ML-r2SCAN gives the interface between Zr2Ni and zinc sulfide (001) an energy per unit interface area of -0.72 J m⁻².

ML-r2SCAN gives the interface between vanadium monoboride and zinc selenide (001) an energy per unit interface area of 2.24 J m⁻².

ML-r2SCAN gives the interface between magnesium and zinc oxide (10-10) an energy per unit interface area of -6.08 J m⁻².

ML-r2SCAN predicts that V3Rh on AlAs(110) has an energy per unit interface area of 1.13 J m⁻².

ML-r2SCAN predicts that ZrGa on AlP(110) has an energy per unit interface area of 0.26 J m⁻².

ML-r2SCAN gives the interface between V3Pt and 6H-SiC(000-1) an energy per unit interface area of 1.77 J m⁻².

ML-r2SCAN gives NbRh on Si(110) an energy per unit interface area of -0.48 J m⁻².

ML-r2SCAN gives MoPt2Si3 on InP(001) an energy per unit interface area of 0.79 J m⁻².

ML-r2SCAN predicts that the interface between YIn and silicon(100), with segregated Pt has an energy per unit interface area of -0.37 J m⁻².

ML-r2SCAN predicts that the interface between Pd2B and zinc sulfide (110) has an energy per unit interface area of 1.00 J m⁻².

ML-r2SCAN predicts that the interface between LaPd3 and germanium(100) has an energy per unit interface area of -0.02 J m⁻².

ML-r2SCAN predicts that the interface between NbPd3 and AlGaAs2(001) has an energy per unit interface area of 0.56 J m⁻².

ML-r2SCAN predicts that the interface between palladium monogermanide and zinc oxide (10-10) has an energy per unit interface area of 1.26 J m⁻².

ML-r2SCAN gives the interface between ScRh and gallium antimonide (100) an energy per unit interface area of 0.51 J m⁻².

ML-r2SCAN gives the interface between Ni2Ga3 and O-terminated diamond(100) an energy per unit interface area of -1.89 J m⁻².

ML-r2SCAN predicts that the interface between barium monosilicide and boron phosphide (001) has an energy per unit interface area of 0.10 J m⁻².

ML-r2SCAN gives the interface between Mg2Er and O-terminated diamond(110) an energy per unit interface area of -3.93 J m⁻².

ML-r2SCAN predicts that the interface between hafnium nitride and gallium arsenide (100) has an energy per unit interface area of 1.15 J m⁻².

ML-r2SCAN gives the interface between PdPb2 and gallium phosphide (110) an energy per unit interface area of 0.78 J m⁻².

ML-r2SCAN gives the interface between gadolinium diboride and germanium(111) an energy per unit interface area of 0.26 J m⁻².

ML-r2SCAN gives the interface between diplatinum silicide and 4H-SiC(000-1) an energy per unit interface area of 1.35 J m⁻².

ML-r2SCAN predicts that the interface between VPd3 and InGaAs2(110) has an energy per unit interface area of 0.20 J m⁻².

ML-r2SCAN gives the interface between scandium phosphide and aluminum nitride (0001) an energy per unit interface area of 1.96 J m⁻².

ML-r2SCAN predicts that the interface between tetraberyllium boride and O-terminated diamond(110) has an energy per unit interface area of -4.28 J m⁻².